Compound; Space group; System; Theory; Result
AgZnIn₄; I422; (100) face; ML-RPBE; ΔE_H (RPBE) 0.51 eV
Sr₆Si₁₄Pd₇; P4₂/mnm; (210) face; ML-r2SCAN; H adsorption energy (r2SCAN) -0.57 eV
IrZn₂Sb; Cmcm; (010) face; ML-RPBE; CO adsorption energy (RPBE) -0.46 eV
MgZnAl6; Amm2; (010) surface; ML-RPBE; ΔE_S (RPBE) -1.45 eV
ditungsten nitride; I4₁/amd; (110) face; ML-r2SCAN; F adsorption energy (r2SCAN) -1.58 eV
half-Heusler FeNiSb; -; (110) face; an ML model of the study of adsorption in HSE06+D4 (starting from r2SCAN's structures); F adsorption energy (HSE06+D4) -0.81 eV
TaVMo4; Cmmm; (010) surface; ML-RPBE; ΔE_N (RPBE) -1.81 eV
Pt₂Pd; I4/mmm; (001) face; ML-RPBE; OH adsorption energy (RPBE) 0.72 eV
CuNi₄Be; P4/mmm; (101) face; ML-RPBE; HCOO adsorption energy (RPBE) -1.35 eV
Ca₃Al₃V₁₂Ga₄Ag₈; C2/m; (131) face; ML-r2SCAN; ΔE_H₂O* (r2SCAN) -0.89 eV
TiScC2; R-3m; (0001) surface; ML-BEEF-vdW, on RPBE's structures; OH adsorption energy (BEEF-vdW) -1.80 eV
Nb4VGe3; I4/mcm; (101) surface; ML-RPBE; ΔE_N (RPBE) -1.79 eV